# Learned estimates of DFT results (not first-principles results)

Calculations on GaPr4La2Li2 [I4mm] with ML-DFT-r2SCAN yield a highest plasma frequency of 2.68 eV.
Calculations on AlSO5H [C2/c] with ML-r2SCAN shifted to the HSE06 gap yield a refractive index at 589 nm of 1.61.
Calculations on Ba6In7Si3Sn14 [P312] with ML-DFT-r2SCAN yield an elastic constant (C12) of 30 GPa.
Calculations on Ga2MnF6 [Pnma] with ML-DFT-r2SCAN yield a Debye temperature of the mean phonon frequency of 471 K.
With ML-DFT-r2SCAN, we obtain for Co2BiYSi2 [P-3m1] a spin polarisation at Fermi level of 5 %.
With ML-r2SCAN+rVV10, we obtain for PtN2Te2 [C2/m] a mean phonon frequency of 234 cm-1.
Calculations on Zn2GeS3 [Fdd2] with ML-DFT-HSE06 yield a predicted least direct gap with spin-orbit coupling of 2.61 eV.
With ML-DD-r2SCANH with spin-orbit coupling, we obtain for TcAgO4 [I41/a] an excess of the least direct gap over the band gap by DD-r2SCANH of 0.077 eV.
With ML-r2SCAN+rVV10, we obtain for Cd(0001) bonded to Ta-ended TaB2(0001) (remark: this method failed a lab check) a work of adhesion (at most twice the metal's surface energy) of 0.94 J/m².
Calculations on Zn2V4Sc2Mg6Sr [Immm] with ML-DFT-r2SCAN yield a permittivity at 633 nm (ε1) of -4.7.
With ML-r2SCAN+U, we obtain for Ca6OF11 [Pc] a hydrostatic bulk modulus of 78 GPa.
Calculations on Cd2NbVO6 [R3] with ML-r2SCAN+U yield an electron density of states mass of 0.90 m_e.